crystal	symmetry	functional	result
1L GeSe supported on Sb(0001)	-	ML-r2SCAN+rVV10	ideal work of separation (unrelaxed) 0.36 J m⁻²
Li22Cd14Mg8S9	P-4m2	ML-r2SCAN+rVV10	rigidity modulus 28.3 GPa